ML estimates for materials that may not exist:

Task: estimate the ML-r²SCAN+rVV10 result for I41/amd YSi2(101) on R3m Sb2TeSe2(0001).
Answer: d_min (film–substrate) 2.98 Å

Q: What does ML-r²SCAN+rVV10 give for Y2TeSe in R3m, #160?
A: The reflectance at 650 nm is 53.0 %.

Q: What does ML-DFT (r2SCAN) give for Ho2Au2Sb in P42/mnm, #136?
A: The energy of the lowest plasmon mode is 13.2 eV.

Task: estimate the ML-DFT (r2SCAN) result for Sc2Ir3In in P-3m1, #164.
Answer: θD 349 K

Task: estimate the ML-r²SCAN and r²SCAN+rVV10 result for CaGa2Se2S2 in Cccm, #66.
Answer: max. polar LO freq. 376 cm-1

Task: estimate the ML-DFT (r2SCAN) result for Co2NiPd in P4/mmm, #123.
Answer: vt 2.98 km s⁻¹

Task: estimate the ML-r²SCAN+rVV10 shifted to the HSE06 gap result for C11H13BrN2O in P21, #4.
Answer: optical constant n at 589 nm 1.78

Q: What does ML-DFT (r2SCAN) give for Lu3Ni4Mg2 in P-3m1, #164?
A: The energy of cohesion is 4.18 eV atom⁻¹.

Task: estimate the ML-r²SCAN+U result for BaNi3(CO3)4 in R32, #155 (temperature: 300 K).
Answer: κ_lat (grain size 100 nm) 2.35 W/(m K)

Task: estimate the ML-DFT (r2SCAN) result for Ba2Mg24InSn6 in P63/mmc, #194.
Answer: ωp,max 3.09 eV

Task: estimate the ML model of an independent-particle absorption spectrum (r²SCAN+rVV10, shifted to HSE06's gap) result for Zn2SnSeTeH4 in Pmm2, #25.
Answer: Δn at 589 nm 0.187

Q: What does ML-r²SCAN+rVV10 shifted to the HSE06 gap give for SrLa4Te4PbS4 in C2/c, #15?
A: The birefringence Δn at long wavelengths is 0.064.